## Ag6AsF12 (R-3, rhombohedral)
ML-r2SCAN results
cohesive energy: 3.07 eV/atom

## Ca6HfO8 (Fm-3m, cubic)
ML-HSE06 results
high-frequency polarizability α∞: 21.8 Å³ per formula unit

## Sr2PtNb4Ga3 (P-4m2)
ML-r2SCAN results
reflectance at a wavelength of 633 nm: 52.6 %

## PtTe2Al (Cmcm, orthorhombic)
ML-r2SCAN results
reflectance at a wavelength of 550 nm: 39.0 %

## Ni2Ti3O8 (C2/m, monoclinic)
ML-r2SCAN+U and HSE06 results
combined IR intensity of all vibrational modes: 16885 km/mol

## Ba2PdCu3Sb4 (P-4m2)
ML-r2SCAN results
reflectance at a wavelength of 450 nm: 42.8 %

## LaMnGa2Al (I-4m2, tetragonal)
ML-r2SCAN results
interband imaginary permittivity ε″ at 1.25 eV: 27.0

## PbIn12H12 (P31c)
ML-r2SCAN results
m*_DOS,h: 2.49 m₀